Neural-network predictions for known or invented materials

double-layer CsNbCl6 | ML-r²SCAN+rVV10 (remark: this method failed a lab check) | work of separation 0.22 J/m²
double-layer RbHg5Cl11 | ML-r²SCAN+rVV10 (remark: this method failed a lab check) | work of separation 0.37 J/m²
double-layer NbPdS5 | ML-r²SCAN+rVV10 (remark: this method failed a lab check) | work of separation 0.35 J/m²
double-layer GeBi2Se4 | ML-r²SCAN+rVV10 (remark: this method failed a lab check) | work of separation 0.30 J/m²
double-layer NaTaCl6 | ML-r²SCAN+rVV10 (remark: this method failed a lab check) | work of separation 0.22 J/m²
double-layer MnI2 | ML-r²SCAN+rVV10 (remark: this method failed a lab check) | work of separation 0.20 J/m²
double-layer CdBr2 | ML-r²SCAN+rVV10 (remark: this method failed a lab check) | work of separation 0.18 J/m²
double-layer TiGeTe | ML-r²SCAN+rVV10 (remark: this method failed a lab check) | work of separation 0.46 J/m²